Rough figures, taken from calculations and perturbed at random

Calculations on Si on Hf's site in polar orthorhombic HfO2 with approximate HSE06 yield a E(-1/-2) − E_VBM of 5.16 eV. Calculations on an extra, interstitial H atom beside Au at a Si site in diamond cubic Si in Fd-3m with approximate HSE06 yield an energy lowering upon pairing, Au_Si(0) + H_i(+1) → Au_Si–H_i(+1) of 0.91 eV.